Estimated by a model fitted to DFT

At the surrogate r2SCAN+rVV10 level, the Fdd2 Y3Ge5(001)/Pnnm PtGe2(110) interface shows an ideal work of separation of 1.72 J/m2.

According to surrogate r2SCAN+rVV10, the Fm-3m Co2FeSi(111)/R-3m NaN3(11-20) interface (remark: this method failed a lab check: work of separation) has an ideal work of separation of 0.6 J/m2.

At the surrogate r2SCAN+rVV10 level, the P63/mmc C(0001)/Imm2 Cu2SnTe3(101) interface shows an ideal work of separation of 0.24 J/m2.

According to surrogate r2SCAN+rVV10, the P-3c1 Mg4Nb2O9(0001)/P42/nmc ZrO2(001) interface has an ideal work of separation of 1.22 J/m2.

According to surrogate r2SCAN+rVV10, Ag(111) on B-ended MgB2(0001) (aluminium diboride structure) (remark: this method has passed no lab check, and failed one on pairs that react) has an ideal work of separation of 2.75 J/m2.

At the surrogate r2SCAN+rVV10 level, the P6/mmm VB2(10-12)/Fm-3m Th(110) interface shows an ideal work of separation of 3.47 J/m2.

At the surrogate r2SCAN+rVV10 level, the P63/mmc Ta2AlC(0001)/R-3m CaUO4(01-12) interface (remark: this method failed a lab check: work of separation) shows an ideal work of separation of 3.2 J/m2.

At the surrogate r2SCAN+rVV10 level, the P21/c SrNb2O6(101)/Pnma SrZnO2(100) interface shows an ideal work of separation of 0.91 J/m2.

According to surrogate r2SCAN+rVV10, the P63/mmc Co(0001)/I-42d MgGeP2(101) interface (remark: this method failed a lab check: work of separation) has an ideal work of separation of 2.27 J/m2.

According to surrogate r2SCAN+rVV10, Pm-3m ScAl3(110) on Fd-3m ZnAl2O4(110) (remark: this method failed a lab check: work of separation) has an ideal work of separation of 2.04 J/m2.

At the surrogate r2SCAN+rVV10 level, the Pm-3m MgAu(111)/Pnma La2TiO5(001) interface (remark: this method failed a lab check: work of separation) shows an ideal work of separation of 1.59 J/m2.

According to surrogate r2SCAN+rVV10, the Fm-3m HfN(100)/P63/mmc Hf(0001) interface has an ideal work of separation of 2.97 J/m2.